{"formula": "Sr2Co2ScN3", "sg": "Cmcm", "xc": "ML-r²SCAN", "shear modulus [GPa]": 47.8}
{"formula": "GeSiS4", "sg": "P-4m2", "xc": "ML-r²SCAN+rVV10", "shear modulus [GPa]": 19.1}
{"formula": "orthorhombic PaWRhGa2", "sg": "Cmmm", "xc": "ML-r²SCAN", "shear modulus [GPa]": 67}
{"formula": "orthorhombic Zr2Ru3Pt3", "sg": "Pmmm", "xc": "ML-r²SCAN", "shear modulus [GPa]": 132}